Machine-learning estimates, not calculations

tetragonal SrTiO3, La substituting for Sr immediately neighbouring Si substituting for Sr | surrogate HSE06 | binding energy with the Fermi level at the host's own trapped hole's level: -0.03 eV
4H-SiC, Sc at a site normally held by Si adjacent to a single Br atom replacing C | ML-predicted HSE06 (remark: shallow levels aren't counted) | transition level below conduction band (+1/0): 0.71 eV